# A fitted model's guesses

When the (100) surface of LiEuB3S6 (Cc) (from the bulk band edges) is calculated with ML-HSE, the ionization potential is 5.1 eV.

When amorphous WO<sub>3</sub>-Ta<sub>2</sub>O<sub>5</sub> (molar ratio 75.8:24.2) is calculated with ML-r2SCAN with HSE06's shift (remark: a learned potential made the glass; this method failed a lab check), the estimated optical band gap (Tauc) is 4.1 eV.

When Ta<sub>3</sub>B<sub>4</sub> on top of β-Ga<sub>2</sub>O<sub>3</sub> (-201) is calculated with ML-r2SCAN with HSE06 band edges (remark: this method failed a lab check), the φ<sub>Bn</sub> is 0.0 eV.

When HgCdTe (Hg content 62.5%)/CdMgTe (Cd content 75%) on a (110) CdTe substrate is calculated with ML-HSE06 + spin-orbit coupling (remark: this method failed a lab check), the conduction band offset (second layer relative to the first layer) is 1.0 eV.

When YPd<sub>3</sub> on top of BeTe (001) is calculated with ML-r²SCAN, the interfacial energy σ is 0.1 J m-2.

When ScAgSe<sub>2</sub> (I4<sub>1</sub>/amd) is calculated with ML-r2SCAN+rVV10, the hole mass is 0.4 mₑ.

When amorphous ZrO<sub>2</sub>-BaO (molar ratio 80:20) is calculated with ML-r2SCAN+rVV10 (remark: a learned potential made the glass), the Young's modulus (Y) is 104 GPa.

When the TiN (100)–monolayer ZrS<sub>3</sub> interface is calculated with ML-r2SCAN+rVV10, the unrelaxed work of separation W<sub>sep</sub> is 1.3 J m-2.